Compound	Method	Remark	Work of separation [J/m²]
Pt(111) grown on GdTaO4(001)	ML-r²SCAN+rVV10	this method failed a lab check	1.22
MgCl2(0001) grown on SrN2O6(110)	ML-r²SCAN+rVV10	this method failed a lab check	0.14
Nb(110) grown on Sm(0001)	ML-r²SCAN+rVV10	this method failed a lab check	2.92
GaF3(10-14) grown on Bi2Se3O10(100)	ML-r²SCAN+rVV10	this method failed a lab check	0.93